## Bi<sub>7</sub>V<sub>8</sub>ReO<sub>32</sub> (P1, no. 1)
ML-r²SCAN results
lattice vibrational free energy at 50 K: 64.6 meV per atom